# Output of a DFT surrogate for possibly hypothetical materials (not simulated directly)

formula	space group	system	theory	remark	result
Si0.75Ge0.25/Si0.625Ge0.375 on Si0.71875Ge0.28125(001)	-	-	ML-HSE06+SOC	this method failed a lab check	E_v(Si0.75Ge0.25) - E_v(Si0.625Ge0.375) -0.11 eV
trigonal Zr16InSi7	P-31m	-	ML-r²SCAN	-	intrinsic resistivity at 300 K 83 μΩ cm
2L-LaGeI	-	-	ML-r2SCAN+rVV10	this method failed a lab check	separation work 0.230 J m-2
orthorhombic CoPt3	Pmmn	(100) slab	ML-r²SCAN	-	electron work function 5.38 eV
triclinic Sc2V3O8	P-1	-	ML-PBEsol+U	-	ε(0) 21.8
hexagonal CaC12	P6/mmm	(21-30) slab	ML-r²SCAN	-	γ_surf 1.75 J m-2
cubic rubidium chloride	Fm-3m	-	ML-HSE	-	high-frequency dielectric constant 2.24
Rb3InBi2	Ibam	-	ML-r²SCAN	-	ΔE_f -0.49 eV/atom
P63mc CdBr2(0001) [4H polytype] on C2/c BiVO4(11-1)	-	-	ML-r2SCAN+rVV10 with HSE06 band edges	-	E_v(CdBr2) - E_v(BiVO4) -1.48 eV
LaMgAgAs2	P3m1	interstitial H	an ML model of the study of a defect (r2SCAN+rVV10, against HSE06's band edges)	further charges may be stable	defect formation enthalpy at mid-gap E_F under the growth conditions most favourable to the defect 1.35 eV
MgTe	F-43m	K on Mg's site, in the growth that favours it most	ML-r2SCAN+rVV10 with HSE06 band edges	further charges may be stable	formation energy with the Fermi level at midgap 1.16 eV
hexagonal Ba4Al3	P6/mmm	-	ML-r²SCAN	-	ΔE_f -0.17 eV/atom
orthorhombic La3Mn3Co2O13	P222	-	ML-r2SCAN+U and HSE06	-	ε(0) 22.0
Sc8VCSe3S5	Cm	-	ML-r²SCAN	-	plasma energy ħω_p 1.92 eV
amorphous P2O5 on Si	-	-	ML-r2SCAN with hybrid band edges	a learned potential made the glass; this method failed a lab check	conduction band offset (barrier for electrons) 3.93 eV
interface between crystalline NiPt and a-ZrO2, interfacial oxygen 2 nm⁻²	-	-	ML-r²SCAN	a learned potential made the glass	unrelaxed interfacial separation energy per unit area 1.90 J m-2